| Formula | Theory | Remark | Result |
|---|---|---|---|
| SiGe (Ge fraction 0.96875)/InAsP (P fraction 0.75), pseudomorphic on GaAs(001) | ML-HSE06 with spin–orbit coupling | this method failed a lab check | conduction-band offset (InAs$_{0.25}$P$_{0.75}$ minus Si$_{0.03125}$Ge$_{0.96875}$) -0.2 eV |
| Zn0.5625Cd0.4375Se/Cd0.125Mg0.875S0.5Se0.5 on InP(001) | ML-HSE06 with spin–orbit coupling | this method failed a lab check | conduction-band offset (Cd$_{0.125}$Mg$_{0.875}$S$_{0.5}$Se$_{0.5}$ minus Zn$_{0.5625}$Cd$_{0.4375}$Se) 0.8 eV |
| InAs0.375P0.625/MgSe on ZnTe(001) | ML-HSE06 with spin–orbit coupling | this method failed a lab check | conduction-band offset (MgSe minus InAs$_{0.375}$P$_{0.625}$) 1.1 eV |
| SiGe (Ge fraction 0.96875)/SiGe (Ge fraction 0.6875), pseudomorphic on GaAs(110) | ML-HSE06 with spin–orbit coupling | this method failed a lab check | conduction-band offset (Si$_{0.3125}$Ge$_{0.6875}$ minus Si$_{0.03125}$Ge$_{0.96875}$) 0.0 eV |
| ZnMgS (Zn fraction 0.375)/ZnCdSe (Zn fraction 0.9375), pseudomorphic on GaAs(110) | ML-HSE06 with spin–orbit coupling | this method failed a lab check | conduction-band offset (Zn$_{0.9375}$Cd$_{0.0625}$Se minus Zn$_{0.375}$Mg$_{0.625}$S) -0.4 eV |
| ZnO/AlGaN (Al fraction 0.875), pseudomorphic on GaN(10−10) | ML-HSE06 with spin–orbit coupling | this method failed a lab check | conduction-band offset (Al$_{0.875}$Ga$_{0.125}$N minus ZnO) 1.3 eV |
| InAlAs (In fraction 0.5625)/In$_{0.9375}$Ga$_{0.0625}$As$_{0.1875}$P$_{0.8125}$, pseudomorphic on InP(001) | ML-HSE06 with spin–orbit coupling | this method failed a lab check | conduction-band offset (In$_{0.9375}$Ga$_{0.0625}$As$_{0.1875}$P$_{0.8125}$ minus In$_{0.5625}$Al$_{0.4375}$As) -0.2 eV |
| Si/Si0.8125Ge0.1875 on InAs0.75P0.25(001) | ML-HSE06 with spin–orbit coupling | this method failed a lab check | conduction-band offset (Si$_{0.8125}$Ge$_{0.1875}$ minus Si) 0.1 eV |